Estimated by a model fitted to DFT

According to ML-estimated r2SCAN+rVV10, monoclinic NbSb₂(101̄) grown on cubic Cu(110) has a work per unit area to separate the interface into two free surfaces of 1.9 J m-2.
According to ML-estimated r2SCAN+rVV10, Fm-3m Ni(111) on F-43m AlSb(110) (remark: this method failed a lab check: work of separation) has a work per unit area to separate the interface into two free surfaces of 2.3 J m-2.
According to ML-estimated r2SCAN+rVV10, I4/mmm Pt2Si(101) on C2/m CoGe(110) has a work per unit area to separate the interface into two free surfaces of 2.9 J m-2.
At the ML-estimated r2SCAN+rVV10 level, Pca21 CoAsS(010) on P4mm BaTiO3(110) shows a work per unit area to separate the interface into two free surfaces of 1.1 J m-2.
At the ML-estimated r2SCAN+rVV10 level, hexagonal CuS(0001) grown on tetragonal Ta₂Se(001) shows a work per unit area to separate the interface into two free surfaces of 0.6 J m-2.
At the ML-estimated r2SCAN+rVV10 level, orthorhombic Nb₃B₄(001) grown on rhombohedral YOF(0001) (remark: this method failed a lab check: work of separation) shows a work per unit area to separate the interface into two free surfaces of 1 J m-2.
According to ML-estimated r2SCAN+rVV10, P42/mnm RuO2(101) on Pnma Cs2S(101) (remark: this method failed a lab check: work of separation) has a work per unit area to separate the interface into two free surfaces of 0.6 J m-2.
According to ML-estimated r2SCAN+rVV10, tetragonal CaGeN₂(001) grown on monoclinic BiO₂(100) has a work per unit area to separate the interface into two free surfaces of 2 J m-2.
According to ML-estimated r2SCAN+rVV10, Fm-3m Al(100) on I4/mmm Pa(101) has a work per unit area to separate the interface into two free surfaces of 2.8 J m-2.
According to ML-estimated r2SCAN+rVV10, orthorhombic Pd₃Te₂(110) grown on orthorhombic Hf₃AlN(021) has a work per unit area to separate the interface into two free surfaces of 3.6 J m-2.
According to ML-estimated r2SCAN+rVV10, Fddd TiSi2(001) on Fm-3m Pb(100) has a work per unit area to separate the interface into two free surfaces of 1.5 J m-2.
At the ML-estimated r2SCAN+rVV10 level, tetragonal Nb₃Si₂(110) grown on rhombohedral AlF₃(101̄4) (remark: this method failed a lab check: work of separation) shows a work per unit area to separate the interface into two free surfaces of 1.5 J m-2.
At the ML-estimated r2SCAN+rVV10 level, Pm-3m LiTl(110) on P4132 Ta3Al2C(100) shows a work per unit area to separate the interface into two free surfaces of 2.1 J m-2.
According to ML-estimated r2SCAN+rVV10, orthorhombic YCrO₃(110) grown on trigonal La₂O₃(0001) has a work per unit area to separate the interface into two free surfaces of 1.5 J m-2.
According to ML-estimated r2SCAN+rVV10, orthorhombic YGe(001) grown on cubic K(110) has a work per unit area to separate the interface into two free surfaces of 0.6 J m-2.
At the ML-estimated r2SCAN+rVV10 level, Pm-3m Pd3Sn(100) on C2/m MgV2O6(10-1) (remark: this method failed a lab check: work of separation) shows a work per unit area to separate the interface into two free surfaces of 1 J m-2.
According to ML-estimated r2SCAN+rVV10, tetragonal Mo₅Si₃(101) grown on cubic ScNiSb(110) (remark: this method failed a lab check: work of separation) has a work per unit area to separate the interface into two free surfaces of 2.6 J m-2.
At the ML-estimated r2SCAN+rVV10 level, cubic Rb₂Se(110) grown on rhombohedral Sr₂NBr(101̄4) shows a work per unit area to separate the interface into two free surfaces of 0.4 J m-2.
According to ML-estimated r2SCAN+rVV10, orthorhombic Ru₅Si₃(010) grown on cubic Pd(100) has a work per unit area to separate the interface into two free surfaces of 4.1 J m-2.
At the ML-estimated r2SCAN+rVV10 level, orthorhombic TiGe₂(010) grown on cubic AlSb(110) (remark: this method failed a lab check: work of separation) shows a work per unit area to separate the interface into two free surfaces of 1.1 J m-2.
At the ML-estimated r2SCAN+rVV10 level, orthorhombic BeO₂H₂(001) grown on orthorhombic PtO₂(110) shows a work per unit area to separate the interface into two free surfaces of 1.4 J m-2.
At the ML-estimated r2SCAN+rVV10 level, hexagonal Li₃As(0001) grown on hexagonal BaAgP(112̄0) shows a work per unit area to separate the interface into two free surfaces of 0.9 J m-2.
At the ML-estimated r2SCAN+rVV10 level, Re(0001) bonded to C(111) (diamond structure) (remark: this method failed its lab check) shows a reversible work per unit area to separate the interface into two free surfaces of 2.7 J m-2.
At the ML-estimated r2SCAN+rVV10 level, Ir(111) bonded to ZrC(110) (rock salt type) (remark: this method has passed no lab check, and failed one on pairs that react) shows a reversible work per unit area to separate the interface into two free surfaces of 4.9 J m-2.
At the ML-estimated r2SCAN+rVV10 level, P42/mnm MoO2(001) on I4/mmm In(110) shows a work per unit area to separate the interface into two free surfaces of 1.2 J m-2.
At the ML-estimated r2SCAN+rVV10 level, Hf(0001) bonded to Li₂O(110) (antifluorite type) (remark: this method failed a lab check: a work of adhesion's change between two substrates) shows a reversible work per unit area to separate the interface into two free surfaces of 1.6 J m-2.
At the ML-estimated r2SCAN+rVV10 level, hexagonal AlTi₄N₃(0001) grown on cubic MgO(100) (remark: this method failed a lab check: work of separation) shows a work per unit area to separate the interface into two free surfaces of 0.8 J m-2.
At the ML-estimated r2SCAN+rVV10 level, hexagonal MgB₂(101̄1) grown on tetragonal In(101) shows a work per unit area to separate the interface into two free surfaces of 1.4 J m-2.
At the ML-estimated r2SCAN+rVV10 level, rhombohedral CsICl₂(011̄2) grown on cubic Rb₂S(111) shows a work per unit area to separate the interface into two free surfaces of 0.2 J m-2.
At the ML-estimated r2SCAN+rVV10 level, cubic CoGa(111) grown on rhombohedral RbSmO₂(0001) (remark: this method failed a lab check: work of separation) shows a work per unit area to separate the interface into two free surfaces of 0.6 J m-2.
At the ML-estimated r2SCAN+rVV10 level, P63/mmc WSe2(0001) on P63/mmc K3P(0001) shows a work per unit area to separate the interface into two free surfaces of 0.4 J m-2.
At the ML-estimated r2SCAN+rVV10 level, cubic Al(100) grown on cubic RbI(110) (remark: this method failed a lab check: work of separation) shows a work per unit area to separate the interface into two free surfaces of 0.3 J m-2.